Within ML-HSE06, MgHfO₂(OH)₂ in P-1 is found to have an estimated band gap E_g of 6.30 eV.
Within ML-DD-r²SCANH with spin-orbit coupling, LiSeH in Ama2 is found to have an estimated band gap E_g of 5.09 eV.
Ag₆S(SeS₄)₂ in Fm-3m was studied in ML-HSE06, where its estimated band gap E_g equals 0.00 eV.
Within ML-HSE06, RbGeBr₂I in P4/mmm is found to have an estimated band gap E_g of 0.65 eV.
LiLaSn₂B₆O₁₅ in C2/m was studied in ML-HSE06, where its estimated band gap E_g equals 5.91 eV.
C₁₄H₁₅ClP₂ in P2₁ was studied in ML-HSE06, where its estimated band gap E_g equals 4.57 eV.
Within ML-HSE06, MgInF3 in Pnma is found to have an estimated band gap E_g of 2.90 eV.
EuSc₂Se₂O₂ in I-4 was studied in ML-HSE06, where its estimated band gap E_g equals 1.72 eV.
Within ML-HSE06, SnCrO(SbO₄) in C2/c is found to have an estimated band gap E_g of 2.41 eV.
Rb₃TcH₈ in I-42m was studied in ML-HSE06, where its estimated band gap E_g equals 3.48 eV.
Ba4H8Cl2CoO2 in C2/c was studied in ML-HSE06, where its estimated band gap E_g equals 3.71 eV.
Within ML-HSE06, Ag₂MgSiS₄ in I-4 is found to have an estimated band gap E_g of 3.06 eV.
Al3B36As5P4 in Cc was studied in ML-HSE06, where its estimated band gap E_g equals 2.22 eV.
CoAsTe in P2₁3 was studied in ML-DD-RSH-CAM with spin-orbit coupling, where its estimated band gap E_g equals 0.74 eV.
Within ML-HSE06, CaHg2O3 in P4/mbm is found to have an estimated band gap E_g of 1.98 eV.
Cs₂HPO₄·2H₂O in P2₁/c was studied in ML-HSE06, where its estimated band gap E_g equals 6.66 eV.